Machine-learning estimates, not calculations

According to ML-estimated r²SCAN+rVV10, R-3m KPrS2 (10-14) with a F-43m ZnTe (110) overlayer has an ideal work of separation of 0.4 J m⁻². According to ML-estimated r²SCAN+rVV10, P-3m1 CaCd2P2 (0001) with a F-43m AlSb (111)B overlayer has an ideal work of separation of 1.1 J m⁻². At the ML-estimated r²SCAN+rVV10 level, Pnma IrGe(001) on Pm-3m TbZn(110) shows an ideal work of separation of 3.1 J m⁻². At the ML-estimated r²SCAN+rVV10 level, Pm-3m Ti3AlC(100) on P-6m2 MoP(0001) shows an ideal work of separation of 5.1 J m⁻².